Crystal & Symmetry & Functional & √⟨v_F²⟩ [×10⁵ m/s] \\
\hline
Ba3Pb2Bi3 & C2/m & ML-r²SCAN+rVV10 & 5.2 \\
Zr$_{3}$CoN & Cm & ML-r2SCAN & 2.0 \\
skutterudite EuOs4Sb12 & - & ML-r²SCAN+rVV10 & 2.1 \\
Zn$_{2}$AuFe & P4/mmm & ML-r2SCAN & 5.8 \\
Mn$_{8}$Ti$_{7}$ZrP$_{8}$ & P4/nmm & ML-r2SCAN & 2.1 \\
Y6Zr2Sc2TiIr4 & I212121 & ML-r2SCAN & 1.9 \\
Zn$_{24}$Zr$_{5}$ & I$\bar{4}$3m & ML-r2SCAN & 4.0 \\
Al$_{2}$Y$_{6}$C & Fm$\bar{3}$m & ML-r2SCAN & 2.9 \\
IrNiZr$_{2}$ & Amm2 & ML-r2SCAN & 3.9 \\
ZnAg$_{6}$O$_{8}$ & P1 & ML-r2SCAN & 1.8 \\
Ca3Au4Nb7 & C2/m & ML-r2SCAN & 3.0 \\
Cs2Sr7LaAg2O14 & R3m & ML-r2SCAN & 0.9 \\
Y$_{2}$OGe & Amm2 & ML-r2SCAN & 4.3 \\
ZnGa$_{4}$Au$_{3}$Ba$_{2}$ & Pnnm & ML-r2SCAN & 5.2 \\
GaZnRhCr & F$\bar{4}$3m & ML-r2SCAN & 7.1 \\
EuY$_{2}$Co$_{18}$Si$_{6}$Ni$_{9}$ & I4$_{1}$/amd & ML-r2SCAN & 1.7 \\
SnRh$_{5}$Mg$_{2}$B$_{2}$ & P4/mbm & ML-r2SCAN & 5.1 \\
Cu$_{5}$TmCa$_{4}$ & P4/mmm & ML-r2SCAN & 5.7 \\
CuPd$_{2}$V & Pmmm & ML-r2SCAN & 3.1 \\
Ba4RhGa & C2/c & ML-r2SCAN & 2.7 \\
PtAgSr$_{2}$O$_{6}$ & P2$_{1}$/c & ML-r2SCAN & 1.3 \\
In$_{2}$NiSc$_{5}$ & Pbam & ML-r2SCAN & 2.1 \\
Ti4CrZn & I-42m & ML-r2SCAN & 1.8 \\
PdGaP & P2$_{1}$/m & ML-r2SCAN & 6.2 \\
SnMgFe$_{2}$Ge & Pm & ML-r2SCAN & 3.5 \\
Ti4Fe6Ni3P7 & P-6m2 & ML-r2SCAN & 1.4 \\
K3U2PuLa6 & C2/m & ML-r²SCAN+rVV10 & 1.5 \\
Rh$_{2}$WMg & Pmmm & ML-r2SCAN & 6.0 \\
SmNiSn3 intermetallic & P21 & ML-r2SCAN & 5.1 \\
Rh$_{3}$Y$_{2}$Ca & P$\bar{3}$m1 & ML-r2SCAN & 7.3 \\
IrMg$_{3}$Ca$_{4}$ & P4/mmm & ML-r2SCAN & 6.0 \\
Ti2GaAu & P4/mmm & ML-r2SCAN & 4.9 \\